Crystal & Symmetry & Case & Functional & Remark & VBM depth below vacuum [eV] \\
\hline
orthorhombic BaSi$_2$O$_5$ (110) & - & from the bulk band edges & ML-hybrid DFT (HSE06) & - & 8.34 \\
MgGeP$_2$ (110) & Pna2$_1$ & from the bulk band edges & ML-DFT (r2SCAN) & - & 5.32 \\
Ba$_3$In$_2$Te$_2$Se$_4$ (11-1) & C2/c & from the bulk band edges & ML-hybrid DFT (HSE06) & - & 5.25 \\
SmScO$_3$ (210) & Pnma & from the bulk band edges & ML-DFT (r2SCAN) & 4f levels left out & 6.54 \\
YNiO$_4$ (001) & I4$_1$/a & from the bulk band edges & ML-r2SCAN+U & - & 6.69 \\
Rb$_3$TiV$_2$BrCl$_{10}$ (20-23) & P6$_3$/mmc & from the bulk band edges & ML-hybrid DFT (HSE06) & - & 5.73 \\
BeO (10-10) & P6$_3$mc & from the bulk band edges & ML-hybrid DFT (HSE06) & - & 8.39 \\
Li$_2$SrS$_2$ (11-20) & P-3m1 & from the bulk band edges & ML-r2SCAN+rVV10 & - & 5.14 \\
In$_2$MoO$_5$ (001) & Cmcm & from the bulk band edges & ML-DFT (r2SCAN) & - & 5.24 \\
Ni3OF5 & P2/m & (102) surface, from the bulk band edges & ML-hybrid DFT (HSE06) & - & 7.77 \\
Nb$_2$MoO$_8$ (12-3) & P1 & from the bulk band edges & ML-hybrid DFT (HSE06) & - & 8.77 \\
LaOF (102) & P4/nmm & from the bulk band edges & ML-DFT (r2SCAN) & - & 5.86 \\
Ag2ZrTe3 & C2/m & (40-1) surface, from the bulk band edges & ML-r2SCAN+rVV10 & - & 5.03 \\
Mg$_3$Hf$_2$ThN$_6$ (131) & C2/m & from the bulk band edges & ML-DFT (r2SCAN) & - & 3.75 \\
SrCaYBiO$_6$ (10-2) & P-1 & from the bulk band edges & ML-hybrid DFT (HSE06) & - & 6.60 \\
SrSiO3 & Pnma & (111) surface, from the bulk band edges & ML-hybrid DFT (HSE06) & - & 6.63 \\